formula & method & work of adhesion W_adh for rigid separation [J m⁻²] \\
\hline
single-layer ZrNCl on a ZrSiS electrode & ML-r²SCAN+rVV10 & 0.2 \\